Surrogate-model predictions

P4mm PbTiO3(100) on I-42m Cu2CdSnTe4(001)
functional: ML-r²SCAN+rVV10
interfacial work of separation: 0.56 J m-2

C2/m Ni3Sn4(20-1) on P-3m1 MgCl2(0001)
functional: ML-r²SCAN+rVV10
remark: this method failed a lab check: work of separation
interfacial work of separation: 0.24 J m-2

hexagonal Zr(101̄1) grown on orthorhombic BaAu₂P₄(011)
functional: ML-r²SCAN+rVV10
remark: this method failed a lab check: work of separation
interfacial work of separation: 2.93 J m-2

tetragonal TlInTe₂(211) grown on tetragonal La₂O₂Te(103)
functional: ML-r²SCAN+rVV10
interfacial work of separation: 0.69 J m-2

fcc Rh(110) grown on tetragonal TiAl(001)
functional: ML-r²SCAN+rVV10
interfacial work of separation: 5.99 J m-2

hexagonal Ta₅N₆(101̄0) grown on hexagonal WB₂(0001)
functional: ML-r²SCAN+rVV10
interfacial work of separation: 4.56 J m-2

C2/m Al2O3(100) on Cmcm AgCuS(010)
functional: ML-r²SCAN+rVV10
interfacial work of separation: 0.31 J m-2

hexagonal YCu₅(101̄0) grown on tetragonal Nb₃Si(100)
functional: ML-r²SCAN+rVV10
interfacial work of separation: 3.23 J m-2

K(110) on BaF2(111) (fluorite structure)
functional: ML-r²SCAN+rVV10
remark: this method failed a lab check: a work of adhesion's change between two substrates
interfacial work of separation: 0.3 J m-2

cubic AlP(110) grown on palmierite-type Ba₃P₂O₈(0001)
functional: ML-r²SCAN+rVV10
interfacial work of separation: 0.39 J m-2

Im-3m Fe(100) on I-4 ZnIn2Te4(100)
functional: ML-r²SCAN+rVV10
remark: this method failed a lab check: work of separation
interfacial work of separation: 1.3 J m-2

hexagonal Pt₂Si₃(0001) grown on A-type Nd₂O₃(0001)
functional: ML-r²SCAN+rVV10
remark: this method failed a lab check: work of separation
interfacial work of separation: 1.96 J m-2

cubic LaRh₂(110) grown on chalcopyrite CuInTe₂(110)
functional: ML-r²SCAN+rVV10
remark: this method failed a lab check: work of separation
interfacial work of separation: 2.03 J m-2

Fm-3m YH2(111) on Cmcm TiSi2(021)
functional: ML-r²SCAN+rVV10
interfacial work of separation: 1.87 J m-2

rutile IrO₂(101) grown on B₂₇-TiB(001)
functional: ML-r²SCAN+rVV10
interfacial work of separation: 4.94 J m-2

bcc K(110) grown on GaSe(0001) [P6₃/mmc]
functional: ML-r²SCAN+rVV10
remark: this method failed a lab check: work of separation
interfacial work of separation: 0.51 J m-2